crystal & symmetry & method & longitudinal sound speed [km/s] \\
\hline
Al$_{2}$CrS$_{6}$ & C2/m & ML-r2SCAN+rVV10 & 4.83 \\
BBeGeRh$_{2}$Sr$_{2}$ & Pmm2 & ML-DFT (r2SCAN) & 4.38 \\
P$_{6}$Pt$_{4}$Sb$_{6}$Sr & P4$_{2}$nm & ML-r2SCAN+rVV10 & 4.54 \\
ordered ZrAl$_{0.75}$Ga$_{0.25}$ & Pmm2 & ML-DFT (r2SCAN) & 6.11 \\
CuSe$_{5}$Sn$_{2}$Ti & Cmc2$_{1}$ & ML-r2SCAN+rVV10 & 3.28 \\
AuHfV$_{2}$ & Immm & ML-DFT (r2SCAN) & 4.30 \\
byströmite (MgO$_{6}$Sb$_{2}$) & - & ML-DFT (r2SCAN) & 7.46 \\
AsF$_{6}$Hg$_{2}$ & C2/m & ML-r2SCAN+rVV10 & 2.42 \\
Au$_{10}$Ga$_{16}$Na$_{5}$ & P6$_{3}$/m & ML-DFT (r2SCAN) & 3.42 \\
BaCaH$_{2}$C$_{12}$ & R3 & ML-DFT (r2SCAN) & 7.66 \\
Pt$_{3}$RuV$_{4}$ & P4/mmm & ML-DFT (r2SCAN) & 5.46 \\
Y2Nb3Rh2 & P6/mmm & ML-DFT (r2SCAN) & 4.99 \\
B$_{6}$Ca$_{2}$FLiNa$_{2}$O$_{12}$ & P-1 & ML-DFT (r2SCAN) & 6.47 \\
Sr2CuGe & P21/m & ML-DFT (r2SCAN) & 3.70 \\
La$_{2}$Pd$_{2}$Pt & Immm & ML-DFT (r2SCAN) & 3.49 \\
La$_{6}$NiPb$_{2}$Se$_{14}$ & P3 & ML-DFT (r2SCAN) & 3.64 \\